Calculated results with some random noise added

| Compound | Case | Method | Ε(+1/0) − E_V [eV] |
|---|---|---|---|
| bulk hexagonal BN | nearest-neighbour pair of interstitial H and Mg at a site normally held by B | approximate HSE06 | 0.55 |